Estimated by a model fitted to DFT

According to ML-r2SCAN+rVV10, P-3m1 Ta2C(0001) on R-3c GaF3(01-12) (remark: this method failed a lab check: work of separation) has a separation work of 2 J/m2.
At the ML-r2SCAN+rVV10 level, orthorhombic Mo₂C(010) deposited on 1T-PtTe₂(0001) shows a separation work of 1.9 J/m2.
According to ML-r2SCAN+rVV10, cubic LuRh₂(100) deposited on orthorhombic GeAsSe(001) (remark: this method failed a lab check: work of separation) has a separation work of 1.8 J/m2.
At the ML-r2SCAN+rVV10 level, Pbcn Mo2C(101) on P63/mmc Ti(10-10) shows a separation work of 5.3 J/m2.
At the ML-r2SCAN+rVV10 level, Fd-3m LuIr2(100) on R-3m Bi2GeTe4(0001) (remark: this method failed a lab check: work of separation) shows a separation work of 2 J/m2.
According to ML-r2SCAN+rVV10, Fm-3m La(100) on R-3c Al2O3(11-23) (remark: this method failed a lab check: work of separation) has a separation work of 2.2 J/m2.
At the ML-r2SCAN+rVV10 level, tetragonal ThOS(001) deposited on tetragonal AgAlS₂(101) shows a separation work of 0.6 J/m2.
At the ML-r2SCAN+rVV10 level, Pm-3m NbIr3(110) on P-62m TaN(10-11) shows a separation work of 4.2 J/m2.
At the ML-r2SCAN+rVV10 level, hexagonal CdS(0001)B deposited on trigonal Ge₂Sb₂Te₅(0001) shows a separation work of 0.3 J/m2.
At the ML-r2SCAN+rVV10 level, tetragonal YB₄(100) deposited on orthorhombic Ru₂Si(001) shows a separation work of 3.3 J/m2.
At the ML-r2SCAN+rVV10 level, cubic NbO(100) deposited on tetragonal Ta₂Si(101) shows a separation work of 4.1 J/m2.
According to ML-r2SCAN+rVV10, cubic SrHg(110) deposited on tetragonal AgGaS₂(101) (remark: this method failed a lab check: work of separation) has a separation work of 1.6 J/m2.